Rough figures, taken from calculations and perturbed at random

4H-SiC, P on C's site next to Ti on Si's site | approximate HSE06 | E_B (neutral): 1.3 eV